Estimated by a model fitted to DFT

[estimated HSE06] 4H-SiC, Zn on C's site next to a vacancy of Si (remark: shallow levels aren't counted): ε(-1/-2) referenced to the valence band edge = 1.92 eV